Surrogate-model predictions

{"formula": "cubic Mo3Si(100)/tetragonal SnO2(100) stack", "xc": "ML-estimated r2SCAN+rVV10", "remark": "this method failed a lab check: work of separation", "work of interfacial separation [J/m2]": 2.5}
{"formula": "K(110) on a LaScO3(010) (orthorhombic perovskite structure) substrate", "xc": "ML-estimated r2SCAN+rVV10", "remark": "this method failed a lab check: a work of adhesion's change between two substrates", "work of separation (WoS) [J/m2]": 0.82}
{"formula": "P21/c Co2Al9(101) on Pnma SnSe(100)", "xc": "ML-estimated r2SCAN+rVV10", "remark": "this method failed a lab check: work of separation", "work of interfacial separation [J/m2]": 1.25}
{"formula": "cubic La2O3(110)/cubic AlP(110) stack", "xc": "ML-estimated r2SCAN+rVV10", "work of interfacial separation [J/m2]": 1.97}
{"formula": "monoclinic ZrS3(001)/cubic CuCl(110) stack", "xc": "ML-estimated r2SCAN+rVV10", "work of interfacial separation [J/m2]": 0.53}
{"formula": "hcp Os(10-11)/cubic Ir(111) stack", "xc": "ML-estimated r2SCAN+rVV10", "work of interfacial separation [J/m2]": 6.23}
{"formula": "B27-TiB(101)/anti-ThCr2Si2-type Gd2BiO2(101) stack", "xc": "ML-estimated r2SCAN+rVV10", "work of interfacial separation [J/m2]": 2.89}
{"formula": "cubic YSb(100)/monoclinic V2O5(001) stack", "xc": "ML-estimated r2SCAN+rVV10", "remark": "this method failed a lab check: work of separation", "work of interfacial separation [J/m2]": 1.12}
{"formula": "cubic YZn(110)/rhombohedral InF3(0001) stack", "xc": "ML-estimated r2SCAN+rVV10", "remark": "this method failed a lab check: work of separation", "work of interfacial separation [J/m2]": 2.35}
{"formula": "hexagonal Ru(0001)/cubic MgAu(110) stack", "xc": "ML-estimated r2SCAN+rVV10", "work of interfacial separation [J/m2]": 3.04}
{"formula": "fcc Pd(110)/tetragonal TiGa3(112) stack", "xc": "ML-estimated r2SCAN+rVV10", "work of interfacial separation [J/m2]": 3.89}
{"formula": "Fm-3m Co2FeAl(100) on I4/mcm SrS2(001)", "xc": "ML-estimated r2SCAN+rVV10", "remark": "this method failed a lab check: work of separation", "work of interfacial separation [J/m2]": 2.7}
{"formula": "ZrSi2-type HfGe2(001)/tetragonal SnO(001) stack", "xc": "ML-estimated r2SCAN+rVV10", "remark": "this method failed a lab check: work of separation", "work of interfacial separation [J/m2]": 0.81}
{"formula": "orthorhombic Cr3C2(001)/cubic BaMoO3(110) stack", "xc": "ML-estimated r2SCAN+rVV10", "work of interfacial separation [J/m2]": 2.5}
{"formula": "antiperovskite Ti3AlN(110)/matlockite-type PbBrF(001) stack", "xc": "ML-estimated r2SCAN+rVV10", "remark": "this method failed a lab check: work of separation", "work of interfacial separation [J/m2]": 1.37}
{"formula": "fcc Al(110)/cubic Pd3Sn(111) stack", "xc": "ML-estimated r2SCAN+rVV10", "work of interfacial separation [J/m2]": 2.78}